Surrogate-model predictions

Compound & Space group & Case & Functional & Migration barrier [eV] \\
\hline
bixbyite yttrium sesquioxide & Ia$\bar{3}$ & interstitial N diffusion, 1+ charge state & estimated r2SCAN & 1.59 \\